| Crystal | Symmetry | Case | Theory | Surface energy [J/m2] |
|---|---|---|---|---|
| GeSb2S4 | #160 | (01-12) slab | ML-r²SCAN+D4 | 0.27 |
| Sr2Gd2SeS4 | #164 | (0001) slab | ML-r²SCAN+rVV10 | 0.39 |